Crystal & Symmetry & Theory & Remark & Highest-frequency Γ mode without LO–TO splitting [cm-1] \\
\hline
monoclinic PdBr2 & P21/c, No. 14 & ML-r²SCAN+rVV10 & without LO-TO splitting & 253 \\
monoclinic ZnHf3O7 & Cc, No. 9 & ML-HSE & without LO-TO splitting & 800 \\
La3ScO6 & R-3 & ML-r²SCAN & without LO-TO splitting & 587 \\
orthorhombic CuMnTiS4 & Imma, No. 74 & ML-r²SCAN & without LO-TO splitting & 383 \\
triclinic RbInHBV2O9 & P-1, No. 2 & ML-r²SCAN & without LO-TO splitting & 3100 \\
trigonal Li18PdTa17O36 & P3m1, No. 156 & ML-r²SCAN & without LO-TO splitting & 759 \\
tetragonal Nb2Ag8WSe3S5 & I4mm, No. 107 & ML-r²SCAN+rVV10 & without LO-TO splitting & 410 \\
rhombohedral In4TiO8 & R3, No. 146 & ML-r²SCAN & without LO-TO splitting & 700 \\
orthorhombic P2Te5 & P21212, No. 18 & ML-r²SCANh & without LO-TO splitting & 401 \\
Ba3ReN4H & I4/mcm & ML-r²SCAN & without LO-TO splitting & 1415 \\
rhombohedral CaSeO3 & R3c, No. 161 & ML-r²SCAN+U & without LO-TO splitting & 814 \\
orthorhombic Li2NiO2 & - & ML-r²SCAN+U & without LO-TO splitting & 642 \\
orthorhombic Li5CrCl8 & Cmmm, No. 65 & ML-r²SCAN+U & without LO-TO splitting & 386 \\
monoclinic Ba3Ti4TeO10 & P2/m, No. 10 & ML-r²SCAN & without LO-TO splitting & 839 \\
monoclinic DyTeO4Cl & C2/m, No. 12 & ML-r²SCAN & without LO-TO splitting & 890 \\
hexagonal DyAgSn & P63mc, No. 186 & ML-r²SCAN & without LO-TO splitting & 165 \\
KBF4 & R-3 & ML-r²SCAN & without LO-TO splitting & 1087 \\
monoclinic Ba2Fe2SiO7 & P21, No. 4 & ML-HSE & without LO-TO splitting & 960 \\
monoclinic Tl3Ga3P12Se2S30O4 & C2/m, No. 12 & ML-r²SCAN & without LO-TO splitting & 872 \\
triclinic SnGaSc2O8 & P-1, No. 2 & ML-r²SCAN+U & without LO-TO splitting & 885 \\
orthorhombic PrLuO3 & Cmcm, No. 63 & ML-r²SCAN+rVV10 & without LO-TO splitting & 632 \\
rhombohedral Co5Ga4As2 & R-3m, No. 166 & ML-r²SCAN+rVV10 & without LO-TO splitting & 321 \\
triclinic Na5Ga3Sb2O10 & P1, No. 1 & ML-r²SCAN+U & without LO-TO splitting & 781 \\
monoclinic Ra2Zr3O8 & C2/m, No. 12 & ML-r²SCAN0 & without LO-TO splitting & 665 \\